- Au$_{5}$NbIr$_{2}$ [P$\bar{4}$m2]: ML-DFT (r2SCAN) heat of formation with spin-orbit effects included -0.08 eV per atom
- TiNi$_{4}$Zn$_{2}$Sn [P4/mmm]: ML-DFT (r2SCAN) Poisson's ratio 0.367